ML estimates for possibly hypothetical materials.

Calculations on the InₓAl₁₋ₓAs (x = 0.5)–In₀.₃₁₂₅Al₀.₄₃₇₅Ga₀.₂₅As heterointerface, pseudomorphic on GaAs(001) with ML-HSE06 + SOC (remark: this method failed a lab check) yield an E_c(In₀.₃₁₂₅Al₀.₄₃₇₅Ga₀.₂₅As) - E_c(In₀.₅Al₀.₅As) of 0.01 eV.

Calculations on Ti(IO3)4 in P-1 with ML-DFT-HSE06 yield a clamped-ion dielectric permittivity ε(∞) of 4.39.

With ML-r2SCAN+rVV10, we obtain for AgRb₂ in P3̄m1 a predicted VBM–CBM gap of 0.00 eV.

With ML-DFT-r2SCAN, we obtain for amorphous AsSbBSe (atomic ratio As:Sb:B:Se = 63:17:12:8) (remark: a learned potential made the glass) a static k value of 22.0.

With ML-DFT-r2SCAN, we obtain for MoO₆YZn₂ in Pc a predicted VBM–CBM gap of 0.43 eV.

With ML-DFT-r2SCAN, we obtain for La2BeO4 in P21/c (temperature: 300) a Tr(κ_L)/3 of the isotopically pure material at 300 K (BTE, r2SCAN functional) of 2.32 W/m·K.

Calculations on the (1̄11) surface of Co₄Ge₄Sr₃ in P1 with an ML model of the study of adsorption in HSE06 (starting from r2SCAN+rVV10's structures) yield a HSE06 adsorption energy of CO of -2.24 eV.

With ML-r2SCAN+rVV10, we obtain for AsIZn₂ in I4̄2d an effective hole mass of 0.64 mₑ.

Calculations on the ZnS₁₋ₓSeₓ (x = 0.5625)–InP heterointerface, pseudomorphic on GaAs(110) with ML-HSE06 + SOC (remark: this method failed a lab check) yield an E_v(ZnS₀.₄₃₇₅Se₀.₅₆₂₅) - E_v(InP) of -0.87 eV.

Calculations on a Ce(001) coating on Mg-ended KMgF₃(001) with ML-r2SCAN+rVV10 with HSE06 band edges yield a barrier height Φ_Bn of 2.60 eV.

Calculations on CaTiO3/LaAlO3 on SrTiO3(001) with an ML model of a dielectric-dependent hybrid + SOC (remark: this method failed a lab check) yield an E_v(CaTiO₃) - E_v(LaAlO₃) of 0.07 eV.

With ML-r2SCAN+U, we obtain for the Bi–Ni antisite pair in BiHNi₂O₁₀Se₂ in P2₁/m (charge: 0) an E_f (close antisite pair) of 2.14 eV.

With ML-DFT-r2SCAN, we obtain for a dilute Ca impurity in gold in Fm3̄m a solution energy relative to the elemental solute of -2.10 eV.

Calculations on single-layer ZrNCl in contact with Hf(0001) with ML-r2SCAN+rVV10 with HSE06 band edges (remark: this method failed a lab check) yield a barrier height Φ_Bn of -0.25 eV.

With ML-DD-r2SCANH with spin-orbit coupling, we obtain for BaKNbO₆Ti in R3m a predicted VBM–CBM gap of 4.03 eV.

With ML-r2SCAN+rVV10, we obtain for ScYSe3 in Pnma (remark: without LO-TO splitting) a top zone-centre optical mode of 280 1/cm.

Calculations on the (001) surface of Cu₃O₄Ra in Cmmm with ML-DFT-r2SCAN yield a r2SCAN-calculated adsorption energy E_ads for OOH of 3.19 eV.

With ML-DFT-r2SCAN, we obtain for F₇SbSn in P2₁/c a G-modulus of 13.4 GPa.

Calculations on the neutral V_O defect in Ac₁₀Be₃O₃₀Ti₅Zn₂ in R3m (oxygen chemical potential at its upper limit) with ML-r2SCAN+U yield a defect formation enthalpy ΔH_f of 5.14 eV.

With ML-r2SCAN+rVV10, we obtain for hexagonal CdS(101̄0) on a body-centered cubic Mo(100) substrate, fit 2 (remark: this method failed a lab check) a separation work of 2.42 J/m2.

With ML-r2SCAN+rVV10, we obtain for a Cd(0001) coating on Li₂O(111) (remark: this method failed a lab check) an ideal work of separation (W_sep) of 0.45 J/m2.

Calculations on the P_O defect in C2S in Pnma with ML-r2SCAN with HSE06 band edges (remark: further charges may be stable) yield a transition level ε(0/-) measured from the VBM of 3.55 eV.

With ML-r2SCAN+rVV10, we obtain for Au(111) on NiSi2(110) (fluorite structure) (remark: this method failed a lab check) an ideal work of separation (W_sep) of 2.27 J/m2.

Calculations on the (303̄1) surface of BaCu₃Si₂ in P6/mmm with ML-DFT-r2SCAN yield a work function Φ of 2.94 eV.

Calculations on the V_As defect in As₄Cd in P2₁/c with ML-DD-RSH-CAM (remark: further charges may be stable) yield a transition level ε(+/0) measured from the VBM of 0.13 eV.

With ML-DFT-r2SCAN, we obtain for Na₂Pb₃S₆Zr in C2/m a predicted VBM–CBM gap of 1.60 eV.

Calculations on the Ag–Au antisite pair in tetragonal double perovskite AgAuCl₆Cs₂ (charge: 0) with ML-r2SCAN+rVV10 yield an E_f (close antisite pair) of 0.34 eV.

With ML-DFT-r2SCAN, we obtain for La₆MgNi₁₆Zn in P4̄ a formation energy per atom of -0.23 eV per atom.

Calculations on P42/mnm TiO2(101) on Cmc21 Si2N2O(110) with ML-r2SCAN+rVV10 (remark: this method failed a lab check) yield a separation work of 2.25 J/m2.

With ML-r2SCAN with hybrid band edges, we obtain for amorphous Al0.5Si0.5N1.17 on Ge (remark: a learned potential made the glass; this method failed a lab check) a conduction band offset (barrier for electrons) of 2.13 eV.

With ML-RPBE, we obtain for the (210) surface of N₄Na₃ in Fd3̄m a surface formation energy of 0.27 J/m2.

Calculations on the (113) surface of Ge₃In₂Ru in Fmmm with ML-r2SCAN+rVV10 yield a surface formation energy of 0.94 J/m2.